IrOsOF8 (C2, No. 5) was studied in ML-DD-RSH-CAM with spin-orbit coupling, where its predicted band gap equals 3.83 eV.

Within ML-hybrid DFT (HSE06), YAg3Sc2S6 (C2/m) is found to have a predicted band gap of 2.48 eV.

Cs2Pd3O4 (Fmmm, No. 69) was studied in ML-hybrid DFT (HSE06), where its predicted band gap equals 2.77 eV.

Within ML-hybrid DFT (HSE06), LiLaGeO4 (Pbcn) is found to have a predicted band gap of 5.85 eV.

BaSrZr2O6 (I-42m, No. 121) was studied in ML-hybrid DFT (HSE06), where its predicted band gap equals 5.03 eV.

Within ML-HSE06+D3, CsTiAs2Se7S (P312, No. 149) is found to have a predicted band gap of 1.71 eV.

Mg2ZnGaSi2As5S (P1) was studied in ML-HSEsol, where its predicted band gap equals 2.08 eV.

C6H5N5 (P-1, No. 2) was studied in ML-GW (G0W0 from HSE06), where its predicted band gap equals 5.63 eV.

Within ML-hybrid DFT (HSE06), Ba4La2Al3Co3C3 (Amm2, No. 38) is found to have a predicted band gap of 0.00 eV.

La5Bi2Th3GeO8Te (P4mm, No. 99) was studied in ML-hybrid DFT (HSE06), where its predicted band gap equals 0.25 eV.

Within ML-hybrid DFT (HSE06), Rb2Sr3Cl8 (C2/m, No. 12) is found to have a predicted band gap of 6.54 eV.

SrYAgTe2Se (Cmcm, No. 63) was studied in ML-hybrid DFT (HSE06), where its predicted band gap equals 1.52 eV.

K2Cu2O3 (Pmmn) was studied in ML-hybrid DFT (HSE06), where its predicted band gap equals 3.18 eV.

Cd3Cr8CaS16 (P-4m2, No. 115) was studied in ML-hybrid DFT (HSE06), where its predicted band gap equals 1.80 eV.

Within ML-hybrid DFT (HSE06), KSrPS4 (Pnma, No. 62) is found to have a predicted band gap of 3.42 eV.

Ag2ZnGeTe2S2 (C2, No. 5) was studied in ML-G0W0 with spin-orbit coupling, where its predicted band gap equals 1.10 eV.